# Learned estimates of DFT results for possibly hypothetical materials

Sn substituting for Ge (Sn(Ge)) in GeO3Zn (space group R-3) (at the allowed chemical potentials that minimize its formation energy) was studied in ML-r2SCAN with HSE06 band edges (remark: further charges may be stable), where its ΔHf (EF = E_VBM + Eg/2) equals 0.65 eV. Within an ML model of the study of a defect (r2SCAN, against HSE06's band edges), a N interstitial defect (N(i)) in As3Rb4ScTe5 (space group C2/m) (remark: further charges may be stable) is found to have a ΔHf of the defect at EF = E_VBM + Eg/2 in its most favorable growth limit of 2.89 eV.